Estimates from a network trained on simulations for materials that may not exist

ML-r2SCAN+rVV10 run on Ge(SeO₄)₂ [#15], T = 300 K finished: isotopically pure lattice thermal conductivity = 3.1 W m⁻¹ K⁻¹
ML-r2SCAN+rVV10 run on B2 TbMg(100)/cubic NaF(100) interface, fit 2 (remark: this method failed a lab check) finished: ideal work of separation = 0.4 J/m2
ML-r2SCAN run on Ga₂TaO₅ [#5], (111̄) face finished: VBM depth below vacuum = 6.5 eV
ML-r2SCAN run on Ga₁₆Fe₃Tc₂Sn₃ [#146] finished: bulk modulus B_0 = 91 GPa